Surrogate-model predictions for materials that may not exist

| Compound | Space group | Method | Bulk modulus B$_{0}$ [GPa] |
|---|---|---|---|
| Zr$_{3}$CCl$_{8}$ | Fmmm | ML-r2SCAN+rVV10 | 21 |